## Hf2B2As [R-3m, no. 166]
ML-r²SCAN results
small-sphere absorption in water over the 400–700 nm range: 12.8 μm²/μm³

## barium metavanadate [C2/c, no. 15]
ML-r²SCAN results
r2SCAN band gap without spin-orbit coupling: 3.43 eV

## Li2S [Fm-3m]
ML-r²SCAN+rVV10 results
hydrostatic bulk modulus: 43 GPa

## Mg3CdIn8S16 [P2/m]
ML-r²SCAN+rVV10 results
energy offset of the second conduction band from the first: 0.38 eV